Within ML-r²SCAN, the (101) TcRu$_3$ surface [Pmm2, no. 25] is found to have a surface formation energy of 3.15 J/m^2.
The (110) surface of ScTaO4 [Pbcn] was studied in ML-r²SCAN+rVV10, where its surface formation energy equals 1.46 J/m^2.
Within ML-r²SCAN, the (01-1) surface of HoMg2Al3Pd2O12 [P-1] is found to have a surface formation energy of 1.67 J/m^2.
the (110) Mo$_3$Zn surface [Pm$\bar{3}$n, no. 223] was studied in ML-r²SCAN, where its surface formation energy equals 2.90 J/m^2.
the (001) Ta$_5$Ni$_4$P$_4$ surface [I4/m, no. 87] was studied in ML-r²SCAN, where its surface formation energy equals 2.45 J/m^2.
the (01$\bar{1}$8) Ru$_2$MnGe surface [R3m, no. 160] was studied in ML-r²SCAN, where its surface formation energy equals 2.00 J/m^2.
Within ML-r²SCAN, the (100) surface of NaInSiO4 [Pnma] is found to have a surface formation energy of 1.09 J/m^2.
Within ML-r²SCAN, the (31$\bar{2}$) MnAlGa$_3$Fe$_{16}$Ir$_3$ surface [C2/m, no. 12] is found to have a surface formation energy of 2.17 J/m^2.
Within ML-r²SCAN+rVV10, the (0001) Y$_4$Ir$_{11}$ surface [P$\bar{3}$m1, no. 164] is found to have a surface formation energy of 2.41 J/m^2.
Within ML-r²SCAN+rVV10, the (121) surface of BeGa2GeN4 [I-4] is found to have a surface formation energy of 2.70 J/m^2.
the (10$\bar{1}$0) Dy$_3$Sb$_2$Co$_3$ surface [P$\bar{6}$2m, no. 189] was studied in ML-r²SCAN, where its surface formation energy equals 1.16 J/m^2.
Within ML-r²SCAN, the (110) Zr$_2$Ag$_6$Rh surface [I$\bar{4}$3m, no. 217] is found to have a surface formation energy of 1.26 J/m^2.
Within ML-r²SCAN, the (100) Ca$_2$P$_2$Se$_6$ surface [P2$_1$/c, no. 14] is found to have a surface formation energy of 0.24 J/m^2.
Within ML-r²SCAN+rVV10, the (101) magnesium orthogermanate surface [Imma, no. 74] is found to have a surface formation energy of 1.74 J/m^2.
the (121) ordered Ga$_{0.5}$Al$_{0.5}$F$_3$ surface [Imma, no. 74] was studied in ML-r²SCAN+rVV10, where its surface formation energy equals 1.07 J/m^2.
the (100) Ac$_2$PtSn$_6$ surface [Cmmm, no. 65] was studied in ML-r²SCAN, where its surface formation energy equals 0.79 J/m^2.
the (0001) Co$_8$Bi$_4$Pt$_3$Au$_2$ surface [P$\bar{6}$m2, no. 187] was studied in ML-r²SCAN+rVV10, where its surface formation energy equals 0.63 J/m^2.
Within ML-r²SCAN, the (0001) gold(III) oxide chloride surface [R$\bar{3}$, no. 148] is found to have a surface formation energy of 0.10 J/m^2.
Within ML-r²SCAN+rVV10, the (110) Au$_2$AgCd surface [Fm$\bar{3}$m, no. 225] is found to have a surface formation energy of 1.14 J/m^2.
The (100) surface of Zr5P2Bi2 [Cmce] was studied in ML-r²SCAN, where its surface formation energy equals 0.61 J/m^2.
The (100) surface of Li2MgSiTe2Se2 [P1] was studied in ML-r²SCAN, where its surface formation energy equals 0.36 J/m^2.
The (010) surface of Ni5Pt7 [Cmmm] was studied in ML-r²SCAN, where its surface formation energy equals 2.00 J/m^2.
the (021) LiBaYO$_3$ surface [Cmcm, no. 63] was studied in ML-r²SCAN+rVV10, where its surface formation energy equals 0.98 J/m^2.
Within ML-r²SCAN+rVV10, the (11$\bar{8}$) Pt$_2$SnO$_6$ surface [C2/m, no. 12] is found to have a surface formation energy of 1.23 J/m^2.